# Machine-learning estimates

Within ML-r2SCAN meta-GGA, Cu2Ga2SeS3 (C2) is found to have a clamped-ion dielectric permittivity ε(∞) of 7.90.

Sr10Ge3Mo6O33 (Pmmn) was studied in ML-r²SCANh, where its clamped-ion dielectric permittivity ε(∞) equals 4.60.

Within ML-r2SCAN meta-GGA, ThCd₃As₂Se₂ (Cm) is found to have an optical dielectric constant calculated with r2SCAN of 9.5.

Within ML-r2SCAN meta-GGA, NdB₃O₆ (P6₃/m) is found to have a clamped-ion dielectric permittivity ε(∞) of 2.90.

Within ML-r²SCANh, Na₂LiNb₂O₆ (C2/m) is found to have a clamped-ion dielectric permittivity ε(∞) of 4.29.

TlBiB₂S₃O₃ (P2₁2₁2₁) was studied in ML-r2SCAN meta-GGA, where its optical dielectric constant calculated with r2SCAN equals 5.47.

Mg10O7N2 (R3m) was studied in ML-r2SCAN meta-GGA, where its optical dielectric constant calculated with r2SCAN equals 3.35.

Within ML-HSE06 hybrid DFT, CsAg₂AsSe₃S (Ama2) is found to have a clamped-ion dielectric permittivity ε(∞) of 5.49.

Within ML-HSE06 hybrid DFT, BeGaAsSe (R3m) is found to have a clamped-ion dielectric permittivity ε(∞) of 7.77.

Within ML-r2SCAN meta-GGA, ordered Rb₀.₅Na₀.₅BF₄ (R3̄m) is found to have a clamped-ion dielectric permittivity ε(∞) of 1.86.

Within ML-HSE06 hybrid DFT, Hg₃Se₂F₂ (I2₁3) is found to have a clamped-ion dielectric permittivity ε(∞) of 5.47.

Within ML-HSE06 hybrid DFT, Be₃WMo₂N₆ (P3m1) is found to have a clamped-ion dielectric permittivity ε(∞) of 9.9.

Within ML-HSE06 hybrid DFT, RbV(HPO₃)₂ (Cmc2₁) is found to have a clamped-ion dielectric permittivity ε(∞) of 2.73.

Within ML-HSE06, on the structure from r²SCAN+rVV10, K₄In₈Cu₃Pd₆O₂₉ (P1) is found to have an ion-clamped dielectric constant from the HSE06 hybrid functional of 4.49.

Zn₈Tl₃Ga₅O₂₀ (P6₃/mmc) was studied in ML-r2SCAN meta-GGA, where its optical dielectric constant calculated with r2SCAN equals 4.55.

Within ML-r²SCAN and HSE06, CdSnF6 (R-3) is found to have a clamped-ion dielectric permittivity ε(∞) of 2.14.

Hg₂SrSn₂Te₄ (P1̄) was studied in ML-r2SCAN meta-GGA, where its optical dielectric constant calculated with r2SCAN equals 15.3.

Within ML-r²SCAN and r²SCAN+rVV10, CsLaCdTe₃ (Cmcm) is found to have a clamped-ion dielectric permittivity ε(∞) of 5.89.

ZnAl2SnAs4 (P-1) was studied in ML-r²SCAN and r²SCAN+rVV10, where its clamped-ion dielectric permittivity ε(∞) equals 10.2.

Within ML-HSE06 hybrid DFT, SrLa₂S₃O₁₃ (Pnma) is found to have a clamped-ion dielectric permittivity ε(∞) of 2.81.

Ti₃SnO₈ (P4̄3m) was studied in ML-HSE06 hybrid DFT, where its clamped-ion dielectric permittivity ε(∞) equals 5.49.

Within ML-r²SCAN+U and HSE06, Y2MnSbO7 (Imma) is found to have a clamped-ion dielectric permittivity ε(∞) of 4.23.

Within ML-HSE06 hybrid DFT, KCoO₂ (P4/nmm) is found to have a clamped-ion dielectric permittivity ε(∞) of 3.67.

SrTiO₃ (Ima2) was studied in ML-HSE06 hybrid DFT, where its clamped-ion dielectric permittivity ε(∞) equals 4.92.